ML-r²SCAN gives orthorhombic intermetallic NaLaPd(210) surface (Pnma) a work function of 2.76 eV.
ML-r²SCAN gives the (0001) surface of TaAgAl2 (P63/mmc) a work function of 4.12 eV.
ML-r²SCAN gives monoclinic intermetallic CoRhPt(001) surface (C2/m) a work function of 5.07 eV.
ML-r²SCAN gives the (013) surface of TaMnSi (Pnma) a work function of 4.38 eV.
ML-r²SCAN+rVV10 gives monoclinic Ag1 Ge2 Mg1 Te4(20-1) surface (P2/m) a work function of 4.93 eV.
ML-r²SCAN gives orthorhombic intermetallic ScMg2Al(110) surface (Cmmm) a work function of 3.62 eV.
ML-r²SCAN gives the (10-10) surface plane of hexagonal Hf (hafnium metal) (P6_3/mmc) a work function of 3.85 eV.
ML-r²SCAN predicts that monoclinic titanium vanadium gallium arsenide TiVGa2As(301) surface (C2/m) has a work function of 4.39 eV.
ML-r²SCAN gives orthorhombic intermetallic IrIn3(001) surface (Pnma) a work function of 4.12 eV.
ML-r²SCAN gives the (010) surface of Y2GaAlGe (Pmmn) a work function of 3.31 eV.
ML-r²SCAN gives tetragonal intermetallic Sr5Au2Bi(102) surface (I4/mcm) a work function of 2.66 eV.
ML-r²SCAN predicts that monoclinic ruthenium iridium oxide RuIrO3(10-1) surface (Pm) has a work function of 5.33 eV.